Task: estimate the ML-r2SCAN shifted to the HSE06 gap result for Mg4TiN4 (P-1).
Answer: birefringence at long wavelengths 0.07

Q: What does ML-r2SCAN+rVV10 give for BeSrCu2Sb2 (P-3m1)?
A: The absorption of a small sphere in water (400 to 700 nm) is 9 μm²/μm³.

Task: estimate the ML-DD-r2SCANH with spin-orbit coupling result for Sr5OSe4 (I4).
Answer: excess of the least direct gap over the band gap by DD-r2SCANH 0.12 eV

Task: estimate the ML-r2SCAN+rVV10 result for Sr7Sb3O2 (I4/mmm).
Answer: states at the Fermi level 0.32 per eV per atom

Q: What does ML-r2SCAN give for Y3Zr3CuNi (R-3)?
A: The states at Fermi level is 1.0 per eV per atom.

Task: estimate the ML-r2SCAN+rVV10 result for K3Rb9Y4Br24 (Pmc2_1).
Answer: elastic constant (C33) 25 GPa

Task: estimate the ML-r2SCAN shifted to the HSE06 gap result for NiZn2TeO6 (C2/c).
Answer: onset of direct absorption at 1 per μm 3.6 eV

Q: What does ML-r2SCAN give for Mg3Ag2Al4 (C2/m)?
A: The interband ε2 (2 eV) is 29.

Task: estimate the ML-r2SCAN+rVV10 result for Na4SnTe3 (I4/mcm).
Answer: universal anisotropy index 0.4

Q: What does ML-r2SCAN+rVV10 give for DyCuS2 (R-3m)?
A: The distance to the next conduction band is 2.1 eV.

Q: What does ML-r2SCAN give for YScOS2 (Pca2_1)?
A: The vibrational free energy (100 K) is 45 meV/atom.

Task: estimate the ML-r2SCAN+rVV10 result for C6H10NRbO9S (C222_1).
Answer: elastic constant (C12) 18 GPa